Machine-learning estimates, not calculations

Within surrogate HSE06, B on Ge's site next to Cl on O's site in alpha-quartz GeO2 [P3121] (remark: shallow levels aren't counted) is found to have a transition level below conduction band (+1/0) of 4.89 eV. Ga migration by the interstitial mechanism in ZnTe [F-43m] (zinc-blende, charge +3) was studied in surrogate r2SCAN, where its migration barrier equals 0.99 eV. Co on Si's site next to Ti on Si's site in diamond cubic Si [Fd-3m] was studied in ML-HSE06 (remark: shallow levels aren't counted), where its transition level above valence band (+1/0) equals 0.31 eV. A Nb-on-Sn substitution complexed with N at an interstitial site in rutile SnO₂ was studied in ML-HSE06, where its binding energy (positive if they attract) (Fermi level at the valence band's top) equals -0.44 eV. A Mg-on-Ga substitution complexed with a vacant P site in zinc-blende GaP [F4̄3m] was studied in surrogate HSE06, where its binding energy (positive if they attract) (Mg_Ga(-1) + v_P(-1) → Mg_Ga–v_P(-2)) equals 0.18 eV. Within ML-estimated HSE06, a Sn-on-Al substitution complexed with a Zr-on-Al substitution in α-Al₂O₃ [R3̄c] (remark: shallow levels aren't counted) is found to have a transition level above valence band (+2/0) of 4.81 eV. A La-on-Ga substitution complexed with a Si-on-Ga substitution in alpha-GaN was studied in ML-HSE06, where its binding energy (positive if they attract) (La_Ga(0) + Si_Ga(+1) → La_Ga–Si_Ga(+1)) equals 0.21 eV. A Si-on-O substitution complexed with a Ta-on-Ti substitution in tetragonal SrTiO₃ was studied in ML-predicted HSE06 (remark: shallow levels aren't counted), where its transition level above valence band (+5/+3) equals 2.26 eV. An As-on-F substitution complexed with a Zr-on-Ca substitution in α-CaF₂ was studied in ML-estimated HSE06, where its binding energy (positive if they attract) (As_F(+3) + Zr_Ca(+2) → As_F–Zr_Ca(+5)) equals -1.09 eV. A Cl-on-O substitution complexed with a Cl-on-O substitution in anatase (TiO₂) was studied in ML-HSE06, where its binding energy (positive if they attract) (Cl_O(+1) + Cl_O(+1) → Cl_O–Cl_O(+2)) equals -0.01 eV. A Ca-on-Hf substitution complexed with vanadium at an interstitial site in orthorhombic HfO₂ [Pca2₁] was studied in ML-predicted HSE06 (remark: shallow levels aren't counted), where its transition level above valence band (-1/-2) equals 4.61 eV. Within ML-predicted HSE06, an Al-on-La substitution complexed with a Si-on-La substitution in hexagonal La₂O₃ is found to have a binding energy (positive if they attract) (between neutral defects) of 0.21 eV.